Surrogate-model predictions

According to surrogate HSE06, the C_Zr substitutional defect directly beside Ga substituting for Zr in monoclinic ZrO2 has a neutral complex dissociation energy of 0.97 eV.

At the ML-predicted HSE06 level, Te replacing an O atom beside Ga replacing a Hf atom in Hf0.5Zr0.5O2 in hafnia's polar orthorhombic form, with Hf and Zr in alternate (001) planes (remark: shallow levels aren't counted) shows a +5/+3 thermodynamic level (from VBM) of 1.1 eV.